This document contains no calculations or measurements, only machine-learned estimates of what each named method would give. Some random noise has been added.

Note on Ni(111) in contact with PtCoO2(01-12) across an interface containing 2/3 ML of boron (remark: not checked against measurements): separation energy per unit area (after relaxation, impurity kept on the side that minimizes the energy) with ML-r²SCAN is about 2.6 J m-2.
Question: For the interface between Cd(0001) and LaOBr(001) containing hydrogen at a dose of 5.8e14 cm^-2 (remark: this method failed a lab check: a work of adhesion's change between two substrates), what is the relaxed separation energy per unit area in ML-r2SCAN+rVV10? Answer: 0.38 J m-2.
[ML-r2SCAN+rVV10] The interfacial work of separation (both surfaces relaxed, impurity retained by the one that binds it more strongly) for the TiN(001)/SrF2(110) stack with 4.3e14 atoms/cm² of nitrogen between the layers (remark: this method failed a lab check: a work of adhesion's change between two substrates) is about 0.6 J m-2.
The entry for the Bi(0001)-on-VC(001) interface carrying sulfur at an areal density of 3.9 nm^-2 (remark: this method has passed no lab check, and failed one on pairs that react) records the ML-r2SCAN+rVV10 film-substrate work of separation (including relaxation, with the impurity remaining on the surface where it is more stable) as 0.58 J m-2.
Question: For a film of Ag(001) on Si-ended V3Si(111) with phosphorus at a dose of 7.9e14 cm^-2 at the interface (remark: not checked against measurements), what is the relaxed work of separation (impurity left on the energetically preferred surface) in ML-r²SCAN? Answer: 0.86 J m-2.
Turning to an interface holding 1.2e15 atoms/cm² of boron between In(101) and C-ended WC(0001) (remark: this method has passed no lab check, and failed one on pairs that react), the ML-r2SCAN+rVV10 work of separation after relaxation amounts to 0.82 J m-2.
Based on ML-r2SCAN+rVV10, the work of separation after relaxation for the Cu(111)/corundum-type In2O3(0001) stack with 5.1 atoms of chromium per square nanometre between the layers (remark: this method failed a lab check: a work of adhesion's change between two substrates) is estimated at 2.3 J m-2.
Within ML-r2SCAN+rVV10, the work of separation after relaxation for W(110) on polar orthorhombic hafnia-type ZrO2(110) with chlorine impurities at 1.3e15 cm⁻² where the two meet (remark: this method failed a lab check: a work of adhesion's change between two substrates) comes to 1.0 J m-2.
The ML-r²SCAN functional places the relaxed interfacial work of separation for Sb(0001)/ZrO2-ended BaZrO3(001) with an amount of chlorine equivalent to 0.38 ML between film and substrate (remark: not checked against measurements) at about 0.2 J m-2.
Next is the interface between In(101) and CoSi2(110) containing an amount of hydrogen equivalent to 0.50 ML (remark: not checked against measurements), where ML-r²SCAN puts the work of separation at 0.9 J m-2.
The work of separation after relaxation for the Ir(001)/ZrO2-ended BaZrO3(001) boundary decorated with 7.1 atoms/nm² of oxygen (remark: this method failed a lab check: a work of adhesion's change between two substrates), according to ML-r2SCAN+rVV10, is 1.2 J m-2.
